ML estimates for materials that may not exist:

We ran ML-DFT-HSE06 on Al on Zn's site in Zn3Si2O7 (P21) (remark: further charges may be stable) and found that its transition level ε(0/+) measured from the VBM is 4.82 eV. When a lanthanum-on-mercury substitution in Cu$_{2}$HgSnS$_{4}$ (I$\bar{4}$2m) is calculated with ML-DFT-HSE06 (remark: further charges may be stable), the transition level ε(0/+) measured from the VBM is 0.68 eV. We ran ML-DD-RSH-CAM on a vacant selenium site in BiCoSe (P2$_{1}$3) (remark: further charges may be stable) and found that its transition level ε(0/+) measured from the VBM is 0.37 eV. We ran ML-DD-RSH-CAM on O vacancy in LaLuSiO5 (P21/c) (remark: further charges may be stable) and found that its transition level ε(0/+) measured from the VBM is 5.66 eV. We ran ML-DD-RSH-CAM on antisite mercury on the selenium sublattice in ordered Mg$_{0.5}$Hg$_{0.5}$Se (P$\bar{4}$m2) (remark: further charges may be stable) and found that its transition level ε(0/+) measured from the VBM is 1.82 eV. We ran ML-DD-RSH-CAM on an iron-on-thorium substitution in thorium nitride iodide (P4/nmm) (remark: further charges may be stable) and found that its transition level ε(0/+) measured from the VBM is 0.25 eV. When an indium-on-cadmium substitution in BeCdSi$_{2}$P$_{4}$ (I$\bar{4}$) is calculated with ML-r2SCAN with HSE06 band edges (remark: further charges may be stable), the transition level ε(0/+) measured from the VBM is 2.04 eV. When a silver interstitial in CaAg$_{2}$S$_{2}$ (P$\bar{3}$m1) is calculated with ML-DFT-HSE06 (remark: further charges may be stable), the transition level ε(0/+) measured from the VBM is 2.00 eV. We ran ML-DFT-HSE06 on interstitial H in CdSnSbP (Cc) (remark: further charges may be stable) and found that its transition level ε(0/+) measured from the VBM is 0.57 eV. When an aluminum-on-zinc substitution in barium zinc niobium oxide (P$\bar{3}$m1) is calculated with ML-DFT-HSE06 (remark: further charges may be stable), the transition level ε(0/+) measured from the VBM is 4.06 eV. We ran ML-r2SCAN+rVV10 with HSE06 band edges on a lithium interstitial defect in elemental phosphorus (Cmce) (remark: further charges may be stable) and found that its transition level ε(0/+) measured from the VBM is 0.33 eV. We ran ML-DFT-HSE06 on a tin-on-selenium substitution in Sr$_{2}$P$_{2}$Se$_{6}$ (P2$_{1}$/c) (remark: further charges may be stable) and found that its transition level ε(0/+) measured from the VBM is 1.22 eV.